Ba2YLi3O6 (space group P4/mmm) by ML-HSE06, on the structure from r2SCAN+U => optical permittivity ε_opt 3.58
ordered Mg0.25Zn0.75S (space group P-43m) by ML-r2SCAN => optical dielectric constant calculated with r2SCAN 4.97
ThOTe (space group P4/nmm) by ML-r2SCAN => optical permittivity ε_opt 8.5
LaYCu2O2Te2 (space group P4mm) by ML-r2SCAN => optical permittivity ε_opt 8.2
Cs2NpO2(SO4)2 (space group P2_1/c) by ML-r2SCAN and HSE06 => optical permittivity ε_opt 2.50
LiBaSb (space group Pnma) by ML-r2SCAN and r2SCAN+rVV10 => optical permittivity ε_opt 9.0
BaCr2AsO10 (space group P-1) by ML-r2SCAN => optical permittivity ε_opt 3.60
Zr2Se3(TeSe3) (space group P2_1) by ML-r2SCAN => optical permittivity ε_opt 10.7
HgSe (space group P3_221) by ML-HSE06 => optical permittivity ε_opt 9.2
Li2ZnSiTe2Se2 (space group C2) by ML-r2SCAN and r2SCAN+rVV10 => optical permittivity ε_opt 5.81
CaMgAsF (space group P4/nmm) by ML-HSE06 => optical permittivity ε_opt 5.73
DySeF (space group P4/nmm) by ML-r2SCAN => optical dielectric constant calculated with r2SCAN 6.22
K3As (space group P6_3/mmc) by ML-r2SCAN => optical permittivity ε_opt 6.33
ordered Zn0.25Hg0.25Cd0.5Se (space group P-1) by ML-r2SCAN => optical dielectric constant calculated with r2SCAN 7.55
GeBi4SiTe7(BTe3)2 (space group P1) by ML-HSE06 => optical permittivity ε_opt 13.1
Ba2LaNpS6 (space group P2_1/c) by ML-r2SCAN => optical dielectric constant calculated with r2SCAN 6.35
cavoite (CaV3O7) by ML-HSE06 => optical permittivity ε_opt 3.46
Mg7Si8O22(O2) (space group C2/m) by ML-r2SCAN => optical dielectric constant calculated with r2SCAN 2.45
Rb2Pu3Mn3Se2O20 (space group Cc) by ML-r2SCAN+U+rVV10 and HSE06 => optical permittivity ε_opt 4.14
ordered Sr0.25Ca0.75O (space group Cmmm) by ML-r2SCAN => optical dielectric constant calculated with r2SCAN 3.52
Sb2O5 (space group C2/c) by ML-r2SCAN => optical dielectric constant calculated with r2SCAN 4.52
Y8WSi7O28 (space group Cm) by ML-r2SCANh => optical permittivity ε_opt 3.23
BaMgTeS (space group C2/c) by ML-HSE06 => optical permittivity ε_opt 4.95
LiAl5Te8 (space group P-42m) by ML-HSE06 => optical permittivity ε_opt 6.58